## UAs2 [P4/nmm]
ML-r2SCAN results
lowest plasmon energy ħω_pl: 17.8 eV

## CeAl4Cu4Au5 [P-62m]
ML-r2SCAN results
lowest plasmon energy ħω_pl: 12.7 eV